crystal	symmetry	method	remark	result
Sr$_{3}$TaMn$_{3}$Pd$_{3}$Ru$_{12}$	Cmcm	ML-DFT (r2SCAN)	-	optical reflectivity R at 450 nm 60.3 %
NbC(110)/Sb(0001) interface	-	ML-r2SCAN+rVV10	this method failed a lab check	work of adhesion (capped at twice the metal surface energy) 0.60 J/m^2
Si$_{3}$O$_{3}$N$_{2}$	Cmc2$_{1}$	ML-DFT (r2SCAN)	-	piezoelectric voltage constant g$_{33}$ maximized over crystal orientation 24 mV m/N
ScAl2N3	Cc	ML-DFT (r2SCAN)	-	largest squared electromechanical coupling coefficient for thickness vibration 6.02 %
NbOI$_{2}$	C2	ML-r2SCAN+rVV10 and r2SCAN	-	hole effective mass including the polaron correction 3.7 m_e
HfLaSn	P4/nmm	ML-DFT (r2SCAN)	-	cohesive energy including spin-orbit coupling 4.89 eV atom⁻¹
Ba2Na3Sr2USe9	Cc	ML-r2SCAN+rVV10 shifted to the HSE06 gap	-	linear absorption coefficient (direct transitions, 589 nm) 5.9 per μm
ScOS	P$\bar{1}$	ML-DFT (r2SCAN)	-	largest phonon DOS gap 12 cm⁻¹
Zr$_{8}$GeO$_{3}$	C2/m	ML-DFT (r2SCAN)	-	ε$_{1}$ at 633 nm 3.1
WNi$_{9}$Sn$_{2}$	P4/mmm	ML-DFT (r2SCAN)	-	rms electron group velocity at E$_{F}$ 2.07 ×10⁵ m/s
PTi$_{6}$N$_{4}$	Cmcm	ML-DFT (r2SCAN)	-	imaginary part of the interband dielectric function at 1.5 eV 29.5
Cr$_{2}$O$_{3}$	Iba2	ML-r2SCAN+U	-	highest zone-centre LO frequency 719 cm⁻¹
Bi$_{6}$S	P$\bar{3}$1c	ML-DFT (r2SCAN)	-	elastic stiffness constant C$_{44}$ 19.2 GPa
HgMoTeO$_{6}$	P$\bar{4}$2$_{1}$m	ML-hybrid DFT (HSE06)	-	predicted lowest direct energy gap with spin–orbit effects 3.96 eV
Cd3GeO2(BO3)2	C2/m	ML-hybrid DFT (HSE06)	-	predicted smallest valence-to-conduction band separation at the same k-point 3.70 eV
ordered ZrIn$_{4}$Ir$_{7}$Se$_{3.5}$S$_{1.5}$	P3m1	ML-r2SCAN+rVV10	-	average interband contribution to Im(ε) in the 800–2500 nm range 20.2
MgFeF$_{5}$	C2/c	ML-r2SCAN+U and HSE06	-	birefringence 0.032
CaSc$_{2}$Ag$_{2}$	P4/mbm	ML-DFT (r2SCAN)	-	elastic stiffness constant C$_{33}$ 76 GPa
Ca$_{2}$TiO$_{4}$	Cmmm	ML-r2SCAN+U	-	phonon band centre 350 cm⁻¹
Rh$_{2}$FeAl$_{6}$	Pbam	ML-DFT (r2SCAN)	-	ρ$_{0}$ × λ 32.5 ×10⁻¹⁶ Ω m²
Cr$_{3}$PtAs	P$\bar{4}$m2	ML-DFT (r2SCAN)	-	largest sphere-integrated spin magnetic moment 3.23 μ_B
K$_{2}$FeGeSi$_{2}$O$_{9}$	P2$_{1}$/m	ML-r2SCAN+U	-	elastic stiffness constant C$_{66}$ 45.9 GPa
CsHoAs$_{4}$O$_{12}$	C2/c	ML-DFT (r2SCAN)	-	elastic stiffness constant C$_{12}$ 26 GPa
Y2RuCa	P21/m	ML-DFT (r2SCAN)	-	worst-axis ρ$_{0λ}$ 38.3 ×10⁻¹⁶ Ω m²